Neural-network predictions for real and hypothetical materials (not first-principles results)

At the ML-DFT (r2SCAN) level, Pd₄IrCo₄ (space group I4/mmm) shows an interband ε2 (0.75 eV) of 67.
According to ML-DFT (r2SCAN), CaPd4GeSn2 (space group R-3m) has an interband ε2 (0.75 eV) of 28.
At the ML-DFT (r2SCAN) level, Sr₂Ti₂Cu₄Ni₃P₂Au (space group P2/m) shows an interband ε2 (0.75 eV) of 33.
At the ML-DFT (r2SCAN) level, Sc8PtAg2 (space group C2/m) shows an interband ε2 (0.75 eV) of 41.
According to ML-DFT (r2SCAN), Ag₂InFe (space group P4/mmm) has an interband ε2 (0.75 eV) of 51.
At the ML-DFT (r2SCAN) level, PdBiY₂ (space group P2₁/m) shows an interband ε2 (0.75 eV) of 20.
According to ML-DFT (r2SCAN), Au₄PtCa (space group P4/mmm) has an interband ε2 (0.75 eV) of 35.
At the ML-DFT (r2SCAN) level, Sn₂Ga₂Ba (space group I4/mmm) shows an interband ε2 (0.75 eV) of 21.